Predictions of a model fitted to DFT for real and hypothetical materials (not calculations)

Calculations on CsAgPb2Cl6 [R3] with ML-r2SCAN+rVV10 (remark: without LO-TO splitting) yield a highest optical phonon frequency at Γ of 225 cm⁻¹.